Estimates, from a fitted model

For each compound: ML-estimated volume per atom [Å³ per atom]; ML-estimated volume modulus [GPa]; ML-estimated heat of formation [eV/atom]; ML-estimated Young's modulus [GPa]
ReSbO4, 13.3, 91, -1.6, 135
SrTiAl4O9, 12.6, 115, -3.4, 148
Sm2W2O9, 13.0, 136, -3.0, 143
PrVS4, 22, 55, -1.5, 56
FeVBa3O7, 16.0, 83, -2.8, 93
RbH2P3BrO3, 18.2, 14.9, -1.2, 23.5
MgIr3, 14.5, 240, -0.22, 300
AlCl5O15, 14.5, 19.2, -0.40, 29.0
Rb2YbCl4, 34, 20.6, -2.4, 26.6
Y2Se3, 28, 55, -2.1, 66
ZrAsOCs7, 50, 10.1, -0.57, 11.2
LiFeH4C2IO6, 12.6, 27.1, -1.2, 35.2
YMoN2, 11.9, 228, -1.2, 342
C3ClF2, 14.6, 9.4, -0.60, 12.0
K4Al23, 22, 53, -0.05, 67
SrMnPF, 18.6, 60, -2.2, 83
Bi4V5Ge4O22, 12.5, 96, -2.0, 139
Cmcm KCrC4O8, 14.0, 31.5, -1.6, 41.4
CsPrZn4Te3Se3, 29, 32.0, -1.1, 45.9
Re3Au2S6, 18.4, 92, -0.42, 94
SrGa3, 23, 51, -0.42, 81
SnNi2, 13.5, 156, -0.23, 138
Li2VCl4, 19.7, 28.2, -1.9, 37.6
tetragonal TmSi2Co2 (I4/mmm, no. 139), 14.5, 154, -0.76, 242